- lithium tantalate (11$\bar{2}$0) (lithium niobate type) covered by gallium(010): ML-r²SCAN+rVV10 with HSE06 band edges n-type barrier height 1.05 eV
- Al-ended lithium aluminate (101) (γ-LiAlO2 type) covered by Pt$_{3}$Sn(111): ML-r²SCAN+rVV10 with HSE06 band edges n-type barrier height 3.66 eV
- bismuth oxychloride (001) (matlockite type) covered by molybdenum(110): ML-r²SCAN+rVV10 with HSE06 band edges n-type barrier height -0.10 eV
- hafnium oxide (210) (polar orthorhombic hafnia structure) covered by iron(110): ML-r²SCAN+rVV10 with HSE06 band edges n-type barrier height 2.33 eV
- yttrium fluoride (010) (β-YF3 type) covered by molybdenum(110): ML-r²SCAN+rVV10 with HSE06 band edges n-type barrier height 3.44 eV
- aluminum nitride (11$\bar{2}$0) (wurtzite type) covered by silver(111): ML-r²SCAN+rVV10 with HSE06 band edges n-type barrier height 3.01 eV
- Mo(110) on MgTiO3(0001) (ilmenite structure): ML-r²SCAN+rVV10 with HSE06 band edges n-type barrier height 0.64 eV
- tungsten trioxide (001) (monoclinic tungsten trioxide type) covered by lead(001): ML-r²SCAN+rVV10 with HSE06 band edges n-type barrier height 0.26 eV
- aluminum fluoride (11$\bar{2}$0) (rhombohedral trifluoride type) covered by CuAu(101): ML-r²SCAN+rVV10 with HSE06 band edges n-type barrier height 1.93 eV
- Pd(111) on SiC(10−10) (4H structure): ML-r²SCAN+rVV10 with HSE06 band edges n-type barrier height 1.90 eV
- potassium chloride (001) (rock salt type) covered by indium(101): ML-r²SCAN+rVV10 with HSE06 band edges n-type barrier height 2.68 eV
- Si-ended lanthanum oxyorthosilicate (010) (X1 oxyorthosilicate type) covered by iridium(111): ML-r²SCAN+rVV10 with HSE06 band edges n-type barrier height 2.89 eV
- magnesium fluoride (110) (rutile type) covered by CuPd(110): ML-r²SCAN+rVV10 with HSE06 band edges n-type barrier height 3.24 eV
- lanthanum oxyorthosilicate (100) (X1 oxyorthosilicate type) covered by scandium trialuminide (111): ML-r²SCAN+rVV10 with HSE06 band edges n-type barrier height 2.09 eV
- YLF(112) (scheelite type) covered by rhodium(111): ML-r²SCAN+rVV10 with HSE06 band edges n-type barrier height 4.57 eV
- aluminum phosphate (10$\bar{1}$2) (berlinite type) covered by tin(100): ML-r²SCAN+rVV10 with HSE06 band edges n-type barrier height 2.65 eV
- Pd(001) on SiC(110) (zinc blende structure): ML-r²SCAN+rVV10 with HSE06 band edges n-type barrier height 0.94 eV
- lithium phosphate (110) (lithiophosphate type) covered by Cu$_{3}$Au(111): ML-r²SCAN+rVV10 with HSE06 band edges n-type barrier height 4.86 eV
- yttrium orthosilicate ($\bar{1}$11) (X2 oxyorthosilicate type) covered by AgMg(110): ML-r²SCAN+rVV10 with HSE06 band edges n-type barrier height 2.18 eV
- Ni(111) on Sr2TiO4(001) (K2NiF4 structure): ML-r²SCAN+rVV10 with HSE06 band edges n-type barrier height 0.77 eV
- Co(0001) on C(111) (diamond structure): ML-r²SCAN+rVV10 with HSE06 band edges n-type barrier height 3.94 eV
- aluminum nitride (10$\bar{1}$0) (wurtzite type) covered by yttrium(0001): ML-r²SCAN+rVV10 with HSE06 band edges n-type barrier height 2.38 eV
- Mo(110) on MgSiN2(100) (β-NaFeO2 structure): ML-r²SCAN+rVV10 with HSE06 band edges n-type barrier height 2.79 eV
- Na(110) on SiO2(111) (α-cristobalite structure): ML-r²SCAN+rVV10 with HSE06 band edges n-type barrier height 2.76 eV
- Sr-ended strontium zirconate (101) (orthorhombic perovskite type) covered by aluminum(001): ML-r²SCAN+rVV10 with HSE06 band edges n-type barrier height 0.88 eV
- sodium chloride (001) (rock salt type) covered by tin(100): ML-r²SCAN+rVV10 with HSE06 band edges n-type barrier height 3.13 eV
- AgMg(110) on HfGeO4(001) (scheelite structure): ML-r²SCAN+rVV10 with HSE06 band edges n-type barrier height 1.47 eV
- zinc gallate (001) (spinel type) covered by sodium(110): ML-r²SCAN+rVV10 with HSE06 band edges n-type barrier height 0.10 eV
- Rh(001) on LaScO3(010) (orthorhombic perovskite structure): ML-r²SCAN+rVV10 with HSE06 band edges n-type barrier height 3.37 eV
- magnesium fluoride (101) (rutile type) covered by ruthenium(0001): ML-r²SCAN+rVV10 with HSE06 band edges n-type barrier height 3.40 eV
- aluminum nitride (10$\bar{1}$0) (wurtzite type) covered by palladium(111): ML-r²SCAN+rVV10 with HSE06 band edges n-type barrier height 3.57 eV